Learned estimates of DFT results for known or invented materials (not simulated directly).

Q: What does ML-HSE06 + spin-orbit coupling give for the Al0.375Ga0.625As0.3125P0.375Sb0.3125/In0.3125Al0.6875As0.125P0.875 heterojunction (substrate: AlAs0.9375P0.0625(001)) (remark: this method failed a lab check)?
A: The valence band offset ΔE_v (positive if lower in In0.3125Al0.6875As0.125P0.875) is 0.90 eV.

Q: What does ML-r²SCAN give for Ti in Pt at 600 K?
A: The ΔG_seg at grain boundaries is 0.02 eV.